Estimates for ideal, clean interfaces

1. P63/mmc lutetium(0001) on Fm-3m cesium hexafluorogermanate (110): estimated r2SCAN+rVV10 (remark: this method failed a lab check: work of separation) work of separation per unit area 0.85 J m-2